At the ML-r2SCAN+rVV10 level, Sn4OSe3 in Pmn21, No. 31 shows a formation energy from the elements of -0.60 eV/atom.
At the ML-r2SCAN level, BiPd6Ti in P4/mmm, No. 123 shows a formation energy from the elements of -0.43 eV/atom.